Surrogate-model predictions

P21/c Sr2B2O5(100) on P21/c NdPO4(010); estimated r2SCAN+rVV10; work of interfacial separation 0.79 J/m²
tetragonal PbBrF(001) deposited on cubic ZnTe(110); estimated r2SCAN+rVV10; work of interfacial separation 0.25 J/m²
hexagonal WS₂(0001) deposited on orthorhombic KAuO₂(001); estimated r2SCAN+rVV10; work of interfacial separation 0.18 J/m²
orthorhombic CrB(010) deposited on rhombohedral Sb(011̄5); estimated r2SCAN+rVV10; work of interfacial separation 2.56 J/m²
orthorhombic PtGe₂(101) deposited on cubic NbO(100); estimated r2SCAN+rVV10; work of interfacial separation 2.94 J/m²
Cmc21 Cs2S3(110) on I4/mmm Bi2O2Se(112); estimated r2SCAN+rVV10; work of interfacial separation 0.36 J/m²
I4/m Ti4O5(101) on R-3m TlBiTe2(0001); estimated r2SCAN+rVV10 (remark: this method failed a lab check: work of separation); work of interfacial separation 1.64 J/m²
cubic CoSi₂(110) deposited on cubic PdCu₃(110); estimated r2SCAN+rVV10; work of interfacial separation 3.54 J/m²
orthorhombic PtGe₂(010) deposited on monoclinic Ba₂ZnO₃(001); estimated r2SCAN+rVV10 (remark: this method failed a lab check: work of separation); work of interfacial separation 1.1 J/m²
hexagonal Be(0001) deposited on tetragonal CoSn₂(110); estimated r2SCAN+rVV10; work of interfacial separation 1.77 J/m²
trigonal CaCd₂P₂(101̄1) deposited on orthorhombic Sr₂In₂O₅(100); estimated r2SCAN+rVV10; work of interfacial separation 1.3 J/m²
orthorhombic TcP₃(100) deposited on cubic K₃OI(110); estimated r2SCAN+rVV10; work of interfacial separation 0.46 J/m²
cubic ScPt₃(110) deposited on cubic MgPd(110); estimated r2SCAN+rVV10; work of interfacial separation 3.5 J/m²
Pt(001) on Li2SiO3(100) (lithium metasilicate structure); estimated r2SCAN+rVV10 (remark: this method failed a lab check: a work of adhesion's change between two substrates); work of separation (WoS) 0.63 J/m²
tetragonal FePt(100) deposited on cubic RuAl(110); estimated r2SCAN+rVV10; work of interfacial separation 3.86 J/m²
I41/amd WB(001) on Pm-3m PrHg(111); estimated r2SCAN+rVV10; work of interfacial separation 2.5 J/m²
hexagonal VB₂(101̄1) deposited on hexagonal YCo₅(101̄0); estimated r2SCAN+rVV10; work of interfacial separation 3.97 J/m²
P21/c Co2Al9(001) on R-3m NaRhO2(10-14); estimated r2SCAN+rVV10 (remark: this method failed a lab check: work of separation); work of interfacial separation 3.25 J/m²
orthorhombic NiB(010) deposited on cubic Cu₃TaTe₄(110); estimated r2SCAN+rVV10 (remark: this method failed a lab check: work of separation); work of interfacial separation 0.89 J/m²
I4/mmm Gd2BiO2(001) on P-3m1 Mg3Sb2(0001); estimated r2SCAN+rVV10 (remark: this method failed a lab check: work of separation); work of interfacial separation 1.56 J/m²
Ta(110) on YVO4(100) (zircon structure); estimated r2SCAN+rVV10 (remark: this method failed a lab check: a work of adhesion's change between two substrates); work of separation (WoS) 1.76 J/m²
cubic LaRu₂(111) deposited on cubic MgSe(100); estimated r2SCAN+rVV10 (remark: this method failed a lab check: work of separation); work of interfacial separation 1.25 J/m²
rhombohedral RbLaS₂(0001) deposited on hexagonal InN(0001)A; estimated r2SCAN+rVV10; work of interfacial separation 0.28 J/m²
cubic Si(110) deposited on tetragonal WO₃(001); estimated r2SCAN+rVV10; work of interfacial separation 1.55 J/m²